Machine-learning estimates, not calculations

compound; space group; case; method; remark; result
2H-WS2; P63/mmc; Ga on W's site next to Nb on W's site; estimated HSE06 hybrid DFT; shallow levels aren't counted; (−2/−1) double acceptor level above the valence band 0.72 eV
monoclinic HfO2; #14; complex of the O self-interstitial and substitutional Fe on the Hf site; ML-estimated HSE06 hybrid DFT; shallow levels aren't counted; (−3/−1) transition level above the valence band 2.72 eV
tetragonal TiSrO3; #140; complex of substitutional Cd on the Ti site and substitutional As on the O site; estimated HSE06 hybrid DFT; shallow levels aren't counted; (−3/−1) transition level above the valence band 2.18 eV
4H-SiC; -; complex of an interstitial Cu atom and an interstitial Cl atom; estimated HSE06 hybrid DFT; shallow levels aren't counted; (0/+2) transition level above the valence band 1.86 eV
AlN; -; complex of substitutional Sc on the Al site and substitutional As on the N site; surrogate HSE06 hybrid DFT; shallow levels aren't counted; (+2/+3) triple donor level above the valence band 0.55 eV
Si; -; complex of an interstitial O atom and substitutional Cr; ML-predicted HSE06 hybrid DFT; shallow levels aren't counted; (+1/+2) double donor level above the valence band 0.2 eV
α-quartz SiO2; P3221; Be on Si's site next to Ga on Si's site; ML-predicted HSE06 hybrid DFT; shallow levels aren't counted; (−3/−2) triple acceptor level above the valence band 4.79 eV
α-Al2O3; #167; complex of an interstitial Co atom and substitutional C on the O site; surrogate HSE06 hybrid DFT; shallow levels aren't counted; (+6/+8) transition level above the valence band 0.63 eV
h-BN; P63/mmc; Sn on B's site next to interstitial vanadium (V, which isn't a vacancy); surrogate HSE06 hybrid DFT; shallow levels aren't counted; (+2/+3) triple donor level above the valence band 1.1 eV
cubic CaF2; -; complex of substitutional Ta on the Ca site and substitutional Mn on the Ca site; ML-predicted HSE06 hybrid DFT; shallow levels aren't counted; (+4/+5) transition level above the valence band 0.74 eV
hexagonal La2O3; -; complex of an interstitial K atom and substitutional Zr on the La site; estimated HSE06 hybrid DFT; shallow levels aren't counted; (0/+2) transition level above the valence band 4.67 eV
ZrHfO4; #7; complex of the Hf self-interstitial and substitutional N on the O site, modeled as an ordered alloy; ML-predicted HSE06 hybrid DFT; shallow levels aren't counted; (−1/+1) transition level above the valence band 4.72 eV